Surrogate-model predictions

{"compound": "P63/mmc Cd(0001) on R-3c InF3(0001)", "method": "ML-estimated r2SCAN+rVV10", "remark": "this method failed a lab check: work of separation", "work of separation [J m-2]": 0.63}
{"compound": "Y4C5(010) [Pbam]/TbNiSb(110) [F-43m]", "method": "ML-estimated r2SCAN+rVV10", "remark": "this method failed a lab check: work of separation", "work of separation [J m-2]": 2.33}
{"compound": "Ir(111) [Fm-3m]/W5Si3(101) [I4/mcm]", "method": "ML-estimated r2SCAN+rVV10", "work of separation [J m-2]": 5.34}
{"compound": "PdCu3(100) [Pm-3m]/Ni2B(101) [I4/mcm]", "method": "ML-estimated r2SCAN+rVV10", "work of separation [J m-2]": 3.7}
{"compound": "Mo3Ga(110) [Pm-3n]/Ta2Se(001) [P4/nmm]", "method": "ML-estimated r2SCAN+rVV10", "work of separation [J m-2]": 1.72}
{"compound": "Cu3Ge(100) [Pmmn]/TaNi2(110) [I4/mmm]", "method": "ML-estimated r2SCAN+rVV10", "work of separation [J m-2]": 3.72}
{"compound": "InGaAs2(100) [P-4m2] [zincblende (110)]/SrP(10-10) [P-62m]", "method": "ML-estimated r2SCAN+rVV10", "work of separation [J m-2]": 1.07}
{"compound": "NiSb(10-10) [P6_3/mmc]/MoO2(100) [P4_2/mnm]", "method": "ML-estimated r2SCAN+rVV10", "work of separation [J m-2]": 0.37}
{"compound": "Dy(0001) [P6_3/mmc]/TiW(110) [Fd-3m] [bcc (110)]", "method": "ML-estimated r2SCAN+rVV10", "work of separation [J m-2]": 3.16}
{"compound": "BaSnO3(100) [Pm-3m]/Ba2NF(01-12) [R-3m]", "method": "ML-estimated r2SCAN+rVV10", "work of separation [J m-2]": 1.95}
{"compound": "Cu2ZnGeSe4(101) [I-42m]/Zn2SnO4(010) [Imma] [spinel (110)]", "method": "ML-estimated r2SCAN+rVV10", "work of separation [J m-2]": 1.04}
{"compound": "P-31c Ti6O(10-10) on P4/nmm InBi(001)", "method": "ML-estimated r2SCAN+rVV10", "work of separation [J m-2]": 2.5}